Predictions of a model fitted to DFT (not simulated directly):

a-Al0.9Ti0.1O1.55 in contact with 4H-SiC by ML-r2SCAN with hybrid band edges (remark: a learned potential made the glass; this method failed a lab check) => conduction band offset (CBO, Al0.9Ti0.1O1.55 relative to 4H-SiC) 0.72 eV
amorphous iron-tantalum-phosphorus (88 at.% Fe, 3 at.% Ta and 9 at.% P) by ML-DFT (r2SCAN) (remark: a learned potential made the glass; the modulus is about 15% above a fully relaxed glass's) => Young modulus 147 GPa
monolayer SnO on NbS2 by ML-r2SCAN+rVV10 => unrelaxed work of adhesion 0.30 J m-2
bcc tungsten, isolated Al solute atom by ML-DFT (r2SCAN) => E_sol relative to the pure solute element 0.02 eV